Neural-network predictions.

At the ML-r2SCAN meta-GGA level, Tc in Ag at 850 K shows a free energy of segregation to grain boundaries of -0.03 eV.
At the ML-HSE06+D3 level, TlIn3Ta4S16 (P-4, tetragonal) shows an estimated band gap of 1.54 eV.
At the ML-r2SCAN+rVV10 with HSE06 band edges level, C on Sb's site in CuSbS3 (R-3) (remark: further charges may be stable) shows a transition level above valence band (+1/0) of 0.40 eV.
According to ML-r2SCAN and r2SCAN+rVV10, ordered ZnTe0.2S0.8 (I-4, tetragonal) has a static dielectric constant of 9.0.